Machine-learning estimates, not calculations

Crystal	Case	Method	Binding energy (positive if they attract) (Se_O(0) + v_O(-2) → Se_O–v_O(-2)) [eV]
m-hafnium oxide	Se–vacancy defect pair (Se(O)–Va(O))	estimated HSE06	0.96